Predictions of a model fitted to DFT for possibly hypothetical materials (not simulated directly)

Within ML-r²SCAN+rVV10, a (110) slab of monoclinic Si₄H₆DyFO₆ (C2/m) (from the bulk band edges) (remark: 4f levels left out) is found to have a valence band maximum below the vacuum level of 7.8 eV. A (232) slab of triclinic FeIn₂SnO₆ (P1) (from the bulk band edges) was studied in ML-r²SCAN+U+rVV10, where its valence band maximum below the vacuum level equals 5.4 eV.